Estimated by a model fitted to DFT

compound	functional	remark	result
Ni2Si(210)/Zn(0001) interface	ML-predicted r²SCAN+rVV10	this method has passed no lab check, and failed one on pairs that react	reversible work per unit area to separate the interface into two free surfaces 2.27 J/m²
Pm-3m ScPt(110) on P6/mmm YSi2(10-11)	ML-predicted r²SCAN+rVV10	-	work per unit area to separate the interface into two free surfaces 2.14 J/m²